Crystal, Symmetry, Theory, Linear birefringence
ZnTi4N6, C2/m, "ML-HSE06, of the electrons alone, at long wavelengths", 0.508
Sr3Ge2P4, "P2_1/c, monoclinic", ML-DFT (r2SCAN), 0.193
Cs6O2Te, "P31m, trigonal", "ML-r²SCAN, of the electrons alone, at long wavelengths", 0.031
CuInTi2O8, "C2/c, monoclinic", ML-DFT (r2SCAN), 0.495
NaV8Cr7F46, "R-3, rhombohedral", ML-hybrid DFT (HSE06), 0.024
Ta2NbV3O15, "P1, triclinic", "ML-r²SCAN, of the electrons alone, at long wavelengths", 0.082
Er6Cu2Sn2Te7S7, "P6_3, hexagonal", ML-hybrid DFT (HSE06), 0.056
PtCrF6, "R-3, rhombohedral", ML-r²SCAN and HSE06, 0.061
C10H10BrNO3S, "P-1, triclinic", ML-hybrid DFT (HSE06), 0.277
Sc3BeCrS7, "P6_3, hexagonal", ML-hybrid DFT (HSE06), 0.067
Ho(TeO3)Br, "Cm, monoclinic", ML-DFT (r2SCAN), 0.179
Fr7RbHg4O8, P31m, ML-hybrid DFT (HSE06), 0.117